compound, symmetry, system, functional, remark, result
RbCsCO₃, C2/c, -, ML-DFT-r2SCAN, -, mean κ_lat at 300 K with no phonon–isotope scattering (r2SCAN phonon BTE) 0.68 W/mK
Ti₃SiC, Cmcm, (010) surface plane, ML-DFT-r2SCAN, -, surface energy γ 2.35 J m⁻²
PbTiO₃/AgNbO₃ heterojunction grown on BiAl₀.₂₅Sc₀.₇₅O₃(001), -, -, an ML model of a dielectric-dependent hybrid + SOC, this method failed a lab check, ΔEv (PbTiO₃ relative to AgNbO₃) 0.25 eV
Ir₁₀Sc₆Hf₆Pu₃, P6₃/mmc, -, ML-DFT-r2SCAN, -, room-temperature resistivity 129 uOhm cm
Zn₉Ca₂In₃, Immm, -, ML-DFT-r2SCAN, -, Drude plasma energy ħΩ_p 5.14 eV
SrMn2Fe4O11, Cc, (010) surface, ML-r2SCAN+U, -, ionization energy 5.86 eV
tricalcium tungstate (Ca₃WO₆), R3̄, "(011̄2) surface plane, from the bulk band edges", ML-DFT-r2SCAN, -, ionization energy 5.12 eV
stack of two CaP₂Se₆ monolayers, -, -, ML-r2SCAN+rVV10, this method failed a lab check, work of adhesion 0.236 J m⁻²
Bi₂SnAgRb, Pnma, (001) surface plane, ML-r2SCAN+rVV10, -, work function φ 3.31 eV
Zr₃GeO₈ (101) [I4̄2m] deposited on SrZnO₂ (001) [Pnma], -, -, ML-r2SCAN+rVV10, this method failed a lab check, interfacial work of separation 2.01 J m⁻²
CdCa₄S₅, I4̄, -, "ML-r2SCAN, without spin-orbit coupling, over all directions", -, me* 0.42 m_e
"amorphous germanium-antimony-tellurium-selenium (25 at.% Ge, 6 at.% Sb, 17 at.% Te and 52 at.% Se)", -, -, ML-DFT-r2SCAN, a learned potential made the glass, zero-frequency dielectric constant 12.5